Learned estimates of DFT results (not simulated directly)

ML-HSE06 with spin–orbit coupling predicts that the InP/In₀.₄₃₇₅Al₀.₁₂₅Ga₀.₄₃₇₅As heterojunction, strained to InP (110) (remark: this method failed a lab check) has a CBO (second layer relative to the first layer) of -0.17 eV.
ML-HSE06 with spin–orbit coupling predicts that the Ge₀.₈₇₅Si₀.₁₂₅/Si₀.₁₂₅Ge₀.₈₄₃₇₅Sn₀.₀₃₁₂₅ heterojunction, strained to GaAs (110) (remark: this method failed a lab check) has a CBO (second layer relative to the first layer) of -0.01 eV.
ML-HSE06 with spin–orbit coupling predicts that In0.5Al0.3125Ga0.1875P/GaAs on In0.482Al0.518As(110) (remark: this method failed a lab check) has a CBO (second layer relative to the first layer) of -0.52 eV.
ML-HSE06 with spin–orbit coupling predicts that Al0.5625Ga0.4375As0.6875P0.3125/In0.5625Al0.1875Ga0.25As on InP(110) (remark: this method failed a lab check) has a CBO (second layer relative to the first layer) of -0.38 eV.
ML-HSE06 with spin–orbit coupling predicts that the InAs/Mg₀.₅₆₂₅Cd₀.₄₃₇₅S heterojunction, strained to InP (001) (remark: this method failed a lab check) has a CBO (second layer relative to the first layer) of 0.84 eV.
ML-HSE06 with spin–orbit coupling gives the Al₀.₁₂₅In₀.₈₇₅Sb/Hg₀.₁₂₅Cd₀.₈₇₅Se₀.₀₆₂₅Te₀.₉₃₇₅ heterojunction, strained to InSb (110) (remark: this method failed a lab check) a CBO (second layer relative to the first layer) of 0.15 eV.
ML-HSE06 with spin–orbit coupling predicts that the Al₀.₉₃₇₅In₀.₀₆₂₅As/In₀.₃₁₂₅Al₀.₆₈₇₅As₀.₈₇₅P₀.₁₂₅ heterojunction, strained to In₀.₉₃₇₅Ga₀.₀₆₂₅P (110) (remark: this method failed a lab check) has a CBO (second layer relative to the first layer) of -0.02 eV.
ML-HSE06 with spin–orbit coupling gives the Mg₀.₅₆₂₅Zn₀.₄₃₇₅Se/In₀.₆₂₅Ga₀.₃₇₅As₀.₅P₀.₅ heterojunction, strained to InP (001) (remark: this method failed a lab check) a CBO (second layer relative to the first layer) of -0.68 eV.